Predictions of a model fitted to DFT for real and hypothetical materials (not calculations)

Formula	Space group	Theory	Estimated VBM–CBM gap [eV]
Ba₄CaV₃O₁₂	C2/m	ML-r2SCAN	0.27